Estimated by a model fitted to DFT

Q: What does estimated r2SCAN give for the La_N-V_N pair in TiN [Fm-3m] (rock-salt)?
A: The rate-limiting migration barrier is 3.89 eV.

Q: What does ML-r2SCAN give for interstitial P diffusion in CdTe [F-43m] (zinc-blende, charge +5)?
A: The rate-limiting migration barrier is 1.74 eV.

Task: estimate the estimated HSE06 result for Co(i)^+1 in GeO2 (rutile).
Answer: activation energy for migration 0.55 eV

Task: estimate the estimated r2SCAN result for the Cl_O–V_O complex with charge +1 in Sc2O3 (bixbyite).
Answer: energy barrier for diffusion (excluding formation) 2.97 eV

Q: What does ML-r2SCAN give for vacancy-mediated Sr_Co (V_Co partner) in CoSi2 [Fm-3m] (fluorite-type)?
A: The kinetic barrier to long-range diffusion is 2.98 eV.

Task: estimate the ML-r2SCAN result for P substituting O and migrating via a O vacancy [-1] in Al2O3 [R-3c] (corundum).
Answer: migration barrier 4.88 eV

Task: estimate the surrogate r2SCAN result for Cl migration by the vacancy mechanism in BN [P63/mmc] (hexagonal, on N's site, paired with a vacancy of N, charge +3).
Answer: migration barrier 5.13 eV

Q: What does ML-r2SCAN give for Ge in interstitial configuration carrying total charge -2 in fluorite CaF2?
A: The migration energy is 1.14 eV.